These calculated values have been blurred a little, so none is exact

| formula | space group | system | method | remark | result |
|---|---|---|---|---|---|
| wurtzite AlN | P63mc | Ca on Al's site next to Sc on Al's site | approximate HSE06 hybrid DFT | - | binding energy (positive if they attract) (between neutral defects) 0.12 eV |
| 4H-SiC | P63mc, No. 186 | pair made of the C vacancy and a Ga-on-Si substitution (VC–GaSi) | approximate HSE06 hybrid DFT | - | binding energy (positive if they attract) (Ga_Si(-1) + v_C(+1) → Ga_Si–v_C(0)) 1.25 eV |
| h-BN | P63/mmc, No. 194 | pair made of the B vacancy and a Be-on-B substitution (VB–BeB) | approximate HSE06 hybrid DFT | Be_B–v_B(0) can rearrange into a lower defect; Be_B–v_B(0) has rearranged away from the named sites; Be_B–v_B can rearrange into a lower defect; v_B can rearrange into a lower defect | binding energy (positive if they attract) (between neutral defects) 2.21 eV |
| baddeleyite (ZrO2) | - | pair made of the O vacancy and a Nb-on-Zr substitution (VO–NbZr) | approximate HSE06 hybrid DFT | - | binding energy (positive if they attract) (Nb_Zr(0) + v_O(+1) → Nb_Zr–v_O(+1)) 0.55 eV |
| cubic Sc2O3 | Ia-3, No. 206 | pair made of an interstitial H atom and a Si-on-Sc substitution (H_i–Si_Sc) | approximate HSE06 hybrid DFT | - | binding energy (positive if they attract) (Si_Sc(+1) + H_i(-1) → Si_Sc–H_i(0)) 0.29 eV |
| α-quartz SiO2 | P3221 | C on Si's site next to interstitial Li | approximate HSE06 hybrid DFT | C_Si–Li_i can rearrange into a lower defect | binding energy (positive if they attract) (C_Si(0) + Li_i(0) → C_Si–Li_i(0)) 2.24 eV |
| hafnium zirconium oxide (HfZrO4) | Pc, No. 7 | pair made of the Zr vacancy and a Si-on-Hf substitution (VZr–SiHf), an ordered alloy | approximate HSE06 hybrid DFT | Si_Hf–v_Zr(-4) may not be converged; Si_Hf–v_Zr can rearrange into a lower defect; v_Zr can rearrange into a lower defect | binding energy (positive if they attract) (Si_Hf(0) + v_Zr(-4) → Si_Hf–v_Zr(-4)) 1.75 eV |
| zinc-blende InP | F-43m, No. 216 | pair made of the In vacancy and a Zn-on-In substitution (VIn–ZnIn) | approximate HSE06 hybrid DFT | Zn_In–v_In can rearrange into a lower defect; v_In can rearrange into a lower defect | binding energy (positive if they attract) (Fermi level at the conduction band's bottom) -1.25 eV |
| zinc-blende GaP | F-43m | Cd on Ga's site next to Mg on Ga's site | approximate HSE06 hybrid DFT | - | binding energy (positive if they attract) (Fermi level at the conduction band's bottom) 0.09 eV |
| Si-I | - | pair made of an interstitial C atom and S on a lattice site (C_i–S_Si) | approximate HSE06 hybrid DFT | S_Si–C_i(0) can rearrange into a lower defect; S_Si–C_i(0) has rearranged away from the named sites; S_Si–C_i can rearrange into a lower defect | binding energy (positive if they attract) (between neutral defects) 2.23 eV |
| m-HfO2 | - | pair made of an Y-on-Hf substitution and a Ba-on-Hf substitution (YHf–BaHf) | approximate HSE06 hybrid DFT | - | binding energy (positive if they attract) (Fermi level at the conduction band's bottom) -0.09 eV |
| θ-Al2O3 | - | pair made of the O vacancy and a Hf-on-Al substitution (VO–HfAl) | approximate HSE06 hybrid DFT | - | binding energy (positive if they attract) (between neutral defects) 1.5 eV |
| zinc-blende GaAs | F-43m, No. 216 | pair made of the Ga vacancy and a Si-on-Ga substitution (VGa–SiGa) | approximate HSE06 hybrid DFT | v_Ga can rearrange into a lower defect | binding energy (positive if they attract) (Si_Ga(+1) + v_Ga(-1) → Si_Ga–v_Ga(0)) 0.19 eV |
| 2H-WS2 | - | pair made of a Nb-on-W substitution and a N-on-S substitution (NbW–NS) | approximate HSE06 hybrid DFT | - | binding energy (positive if they attract) (N_S(-1) + Nb_W(-1) → N_S–Nb_W(-2)) -0.81 eV |
| beta-Ga2O3 | - | pair made of a Zr-on-Ga substitution and a Ti-on-Ga substitution (ZrGa–TiGa) | approximate HSE06 hybrid DFT | - | binding energy (positive if they attract) (between neutral defects) 0.59 eV |
| alpha-GaN | - | pair made of an As-on-N substitution and an As-on-N substitution (AsN–AsN) | approximate HSE06 hybrid DFT | - | binding energy (positive if they attract) (between neutral defects) 0.06 eV |